compound & symmetry & method & bandgap calculated with spin–orbit coupling (SOC) [eV] \\
\hline
orthorhombic C₇H₈ClNOSc & P2₁2₁2₁ & ML-HSE06 hybrid DFT & 4.42 \\
rhombohedral K₃Li₇Te₁₅I₇Cl & R3m & ML-r2SCAN+rVV10 & 0.60 \\
Ni3PtGe2 & C2/m & ML-r2SCAN meta-GGA & 0.00 \\
orthorhombic CsRb₂NaO₂ & Pnnm & ML-HSE06 hybrid DFT & 2.84 \\
triclinic Ti₇V₈SiO₂₈ & P1 & ML-HSE06 hybrid DFT & 2.16 \\
monoclinic Ca₂TeCrO₆ & P2₁/c & ML-r2SCAN+U & 1.16 \\
orthorhombic CBTS (BaCu₂SnS₄) & C222₁ & ML-HSE06 hybrid DFT & 1.78 \\
orthorhombic CoPd₅Te₄ & I222 & ML-r2SCAN meta-GGA & 0.00 \\
tetragonal La₄Au₃Ge & I4/mmm & ML-r2SCAN meta-GGA & 0.00 \\
monoclinic Cs₂CoNaH₆ & Pm & ML-HSE06 hybrid DFT & 3.77 \\
orthorhombic TaNbOs₈ & Amm2 & ML-r2SCAN meta-GGA & 0.00 \\
tetragonal LaPd₂GeP & I4mm & ML-r2SCAN meta-GGA & 0.00 \\
Cs2Na2CdSb2 & R-3m & ML-HSE06 hybrid DFT & 1.15 \\
monoclinic potassium tetrachlorozincate (K₂ZnCl₄) & P2₁/m & ML-r2SCANh & 5.98 \\
monoclinic Ag₃BS₃ & C2/c & ML-GW (G0W0@r2SCAN) & 2.17 \\
monoclinic Ba₂PtAu₆Cs & C2/m & ML-r2SCAN meta-GGA & 0.00 \\